Surrogate-model predictions

At the ML-estimated HSE06 level, a Be_Ga-Sb_Ga pair in GaAs shows a complex binding energy (isolated defects minus complex) for neutral pair from neutral constituents of 1.91 eV.